Within ML-r²SCAN with HSE06 band edges, the LaSe/AlGaAs₂ (001) interface (remark: this method failed a lab check) is found to have a Schottky barrier height for electrons of 1.08 eV. Within ML-r²SCAN with HSE06 band edges, the Ni₂In₃/β-Ga₂O₃ (010) interface (remark: this method failed a lab check) is found to have a Schottky barrier height for electrons of 0.92 eV. the PtSn₂/Ge (110) interface was studied in ML-r²SCAN with HSE06 band edges (remark: this method failed a lab check), where its Schottky barrier height for electrons equals 0.67 eV. the LaIr₂/AlN (0001̄) interface was studied in ML-r²SCAN with HSE06 band edges (remark: this method failed a lab check), where its Schottky barrier height for electrons equals 2.79 eV. Within ML-r²SCAN with HSE06 band edges, the ScAu/O-terminated diamond (111) interface (remark: this method failed a lab check) is found to have a Schottky barrier height for electrons of 4.02 eV. Within ML-r²SCAN with HSE06 band edges, the TaRu/CdS (101̄0) interface (remark: this method failed a lab check) is found to have a Schottky barrier height for electrons of 0.12 eV. Within ML-r²SCAN with HSE06 band edges, the Ag₃Sb/c-BN (001) interface (remark: this method failed a lab check) is found to have a Schottky barrier height for electrons of 3.40 eV. Within ML-r²SCAN with HSE06 band edges, V2Ga5 on InP(001) (remark: this method failed a lab check) is found to have a Schottky barrier height for electrons of 0.35 eV. Pd3Sn on ZnO(000-1) was studied in ML-r²SCAN with HSE06 band edges (remark: this method failed a lab check), where its Schottky barrier height for electrons equals 0.44 eV. the VIr₃/CdS (101̄0) interface was studied in ML-r²SCAN with HSE06 band edges (remark: this method failed a lab check), where its Schottky barrier height for electrons equals 0.20 eV. ScPd on BeTe(110) was studied in ML-r²SCAN with HSE06 band edges (remark: this method failed a lab check), where its Schottky barrier height for electrons equals 1.43 eV. Within ML-r²SCAN with HSE06 band edges, the LaB₆/β-Ga₂O₃ (100) interface (remark: this method failed a lab check) is found to have a Schottky barrier height for electrons of 0.17 eV. YAu on ZnSe(001) was studied in ML-r²SCAN with HSE06 band edges (remark: this method failed a lab check), where its Schottky barrier height for electrons equals 0.45 eV. Within ML-r²SCAN with HSE06 band edges, the ScPd₂Ga/diamond (111) interface (remark: this method failed a lab check) is found to have a Schottky barrier height for electrons of 4.15 eV. the Ti₂AlC/c-BN (110) interface was studied in ML-r²SCAN with HSE06 band edges (remark: this method failed a lab check), where its Schottky barrier height for electrons equals 3.23 eV. Within ML-r²SCAN with HSE06 band edges, V5Si3 on 4H-SiC(0001) (remark: this method failed a lab check) is found to have a Schottky barrier height for electrons of 1.25 eV. Within ML-r²SCAN with HSE06 band edges, Pd2B on AlAs(110) (remark: this method failed a lab check) is found to have a Schottky barrier height for electrons of 0.92 eV. Within ML-r²SCAN with HSE06 band edges, the IrSn/AlGaN₂ (101̄0) interface (remark: this method failed a lab check) is found to have a Schottky barrier height for electrons of 2.21 eV. Within ML-r²SCAN with HSE06 band edges, the BaGe/CdS (0001̄) interface (remark: this method failed a lab check) is found to have a Schottky barrier height for electrons of -0.09 eV. Within ML-r²SCAN with HSE06 band edges, the VIr/SiGe (001) interface (remark: this method failed a lab check) is found to have a Schottky barrier height for electrons of 0.71 eV. Within ML-r²SCAN with HSE06 band edges, the RhGa/AlN (101̄0) interface (remark: this method failed a lab check) is found to have a Schottky barrier height for electrons of 2.85 eV. the ErBi/BP (001) interface was studied in ML-r²SCAN with HSE06 band edges (remark: this method failed a lab check; 4f levels left out), where its Schottky barrier height for electrons equals 0.97 eV. the WRh₃/InAlP₂ (110) interface was studied in ML-r²SCAN with HSE06 band edges (remark: this method failed a lab check), where its Schottky barrier height for electrons equals 1.10 eV. Within ML-r²SCAN with HSE06 band edges, the RhO₂/AlGaSb₂ (001) interface (remark: this method failed a lab check) is found to have a Schottky barrier height for electrons of 0.90 eV. Within ML-r²SCAN with HSE06 band edges, Hf5Sn3 on AlP(001) (remark: this method failed a lab check) is found to have a Schottky barrier height for electrons of 0.54 eV. ScNi2 on InGaP2(110) was studied in ML-r²SCAN with HSE06 band edges (remark: this method failed a lab check), where its Schottky barrier height for electrons equals 0.67 eV. Within ML-r²SCAN with HSE06 band edges, the Sc₂Pt/AlP (001) interface (remark: this method failed a lab check) is found to have a Schottky barrier height for electrons of 0.31 eV. Within ML-r²SCAN with HSE06 band edges, the ScGa/F-terminated diamond (111) interface (remark: this method failed a lab check) is found to have a Schottky barrier height for electrons of 0.39 eV. CaAl2 on c-BN(110) was studied in ML-r²SCAN with HSE06 band edges (remark: this method failed a lab check), where its Schottky barrier height for electrons equals 2.25 eV. Within ML-r²SCAN with HSE06 band edges, VGe2 on Si(001), with segregated Sc (remark: this method failed a lab check) is found to have a Schottky barrier height for electrons of 0.38 eV. the ScZn/InP (001) interface was studied in ML-r²SCAN with HSE06 band edges (remark: this method failed a lab check), where its Schottky barrier height for electrons equals 0.15 eV. Within ML-r²SCAN with HSE06 band edges, YIr on AlN(0001) (remark: this method failed a lab check) is found to have a Schottky barrier height for electrons of 2.51 eV.